Estimates for ideal, clean interfaces

With estimated r2SCAN+rVV10, we obtain for a film of orthorhombic Pd3B(001) on monoclinic SrBi2O4(100) (remark: this method failed a lab check: work of separation) a work of separation per unit area of 0.72 J/m².
Calculations on a film of hexagonal PtSb(10-10) on orthorhombic Bi2GeO5(100) with estimated r2SCAN+rVV10 (remark: this method failed a lab check: work of separation) yield a work of separation per unit area of 0.36 J/m².
Calculations on a film of orthorhombic InGaN2(010) [wurtzite (10-10)] on rhombohedral Fe2O3(01-12) with estimated r2SCAN+rVV10 yield a work of separation per unit area of 1.42 J/m².
Calculations on P63/mmc Cd(10-10) on Pnma CuSbS2(001) with estimated r2SCAN+rVV10 (remark: this method failed a lab check: work of separation) yield a work of separation per unit area of 0.6 J/m².
With estimated r2SCAN+rVV10, we obtain for a film of cubic LaSn3(110) on orthorhombic Nb2B3(010) a work of separation per unit area of 2.84 J/m².
Calculations on P63/mmc Co(10-11) on I4/mmm In(001) with estimated r2SCAN+rVV10 yield a work of separation per unit area of 2.32 J/m².
Calculations on a film of orthorhombic BaAg2(121) on C49 ZrSi2(001) with estimated r2SCAN+rVV10 yield a work of separation per unit area of 1.51 J/m².
Calculations on a film of hexagonal NiSb(10-10) on Cu3Au-type PaIr3(111) with estimated r2SCAN+rVV10 yield a work of separation per unit area of 2.48 J/m².
Calculations on a film of cubic ScSe(100) on cubic BaO(100) with estimated r2SCAN+rVV10 (remark: this method failed a lab check: work of separation) yield a work of separation per unit area of 1.14 J/m².
With estimated r2SCAN+rVV10, we obtain for a film of hexagonal Nb2AlC(0001) on cubic Li3Sb(111) (remark: this method failed a lab check: work of separation) a work of separation per unit area of 1.67 J/m².
With estimated r2SCAN+rVV10, we obtain for R-3m HgIn(01-12) on R-3m RbDyO2(10-14) (remark: this method failed a lab check: work of separation) a work of separation per unit area of 0.65 J/m².
Calculations on a film of cubic SrTl(100) on monoclinic Cu2SiS3(010) with estimated r2SCAN+rVV10 (remark: this method failed a lab check: work of separation) yield a work of separation per unit area of 1.77 J/m².
With estimated r2SCAN+rVV10, we obtain for a film of cubic MgAl2O4(100) on pyrite-type RuSe2(100) a work of separation per unit area of 1.56 J/m².
With estimated r2SCAN+rVV10, we obtain for a film of hexagonal Hf(10-11) on cubic TaC(100) a work of separation per unit area of 3.8 J/m².
With estimated r2SCAN+rVV10, we obtain for a film of cubic Co2MnGa(110) on monoclinic Nb2Se(001) a work of separation per unit area of 2.14 J/m².
With estimated r2SCAN+rVV10, we obtain for a film of monoclinic MoO2(10-1) on orthorhombic LaGaO3(110) (remark: this method failed a lab check: work of separation) a work of separation per unit area of 1.18 J/m².